Properties predicted by machine learning for real and hypothetical materials:

With ML-r2SCAN+rVV10 with HSE06 band edges, we obtain for P63/mmc GaS(0001) on Fd-3m Si(100), fit 2 an E_v(GaS) - E_v(Si) of -0.93 eV.
Calculations on MgGeP₂(110) covered by tetragonal PbTiO₃(100) with ML-r2SCAN+rVV10 (remark: this method failed a lab check) yield a work of separation of 1.01 J/m².